Approximate values from a learned model for known or invented materials (not first-principles results)

At the ML-HSE06 level, the (30-32) face of SnTa2O7 in P-62m (from the bulk band edges) shows an ionization potential of 8.86 eV.